Estimated by a model fitted to DFT

We ran ML-r2SCAN+rVV10 on ScPt(110) deposited on FePd(001) and found that its work of interfacial separation is 3.51 J/m2.

We ran ML-r2SCAN+rVV10 on TbHg(110) deposited on ScAuSn(110) (remark: this method failed a lab check: work of separation) and found that its work of interfacial separation is 2.17 J/m2.

We ran ML-r2SCAN+rVV10 on I-4 InPS4(100) on P212121 BaGeO3(001) and found that its work of interfacial separation is 0.31 J/m2.

When Cu2WS4(001) deposited on Cu3TaS4(110) is calculated with ML-r2SCAN+rVV10, the work of interfacial separation is 0.48 J/m2.

When Ti2AlC(0001) deposited on Ac2O3(01-11) is calculated with ML-r2SCAN+rVV10 (remark: this method failed a lab check: work of separation), the work of interfacial separation is 1.64 J/m2.

We ran ML-r2SCAN+rVV10 on Nb2Se(100) deposited on Ni3S2(01-12) and found that its work of interfacial separation is 2.09 J/m2.

When Sc(0001) on ZnO(10−10) (wurtzite structure) is calculated with ML-r2SCAN+rVV10 (remark: this method failed a lab check: a work of adhesion's change between two substrates), the work of separation (WoS) is 2.68 J/m2.

We ran ML-r2SCAN+rVV10 on P4/mmm CoPt(100) on C2/m Ta2Te3(20-1) and found that its work of interfacial separation is 1.43 J/m2.

We ran ML-r2SCAN+rVV10 on P6322 Ni3N(10-11) on Pm-3m LaZn(110) and found that its work of interfacial separation is 3.6 J/m2.

We ran ML-r2SCAN+rVV10 on Fe(110) deposited on VB(010) and found that its work of interfacial separation is 6.07 J/m2.

We ran ML-r2SCAN+rVV10 on Mo3Si(111) deposited on Mo3Ge(111) and found that its work of interfacial separation is 5.54 J/m2.

We ran ML-r2SCAN+rVV10 on P63/mmc Ti2AlC(0001) on P63/mmc Cr2AlC(0001) and found that its work of interfacial separation is 4.99 J/m2.